Estimates, from a fitted model

For each compound: ML-estimated band-gap energy [eV]; ML-estimated point of fusion [K]
Nd(KO)3 3.83 1341
Mn$_2$SeS 2.92 1597
FeSmP$_6$O$_{18}$ 3.45 1121
Ga0.16HgBi1.84Se4 0.73 910
BaAs0.2W0.8F7 4.64 782
Sr0.08Ba0.92CrF5 4.36 1221
Ta$_3$V$_2$O$_6$ 0.15 2268
SrLi(TbS2)3 2.62 1789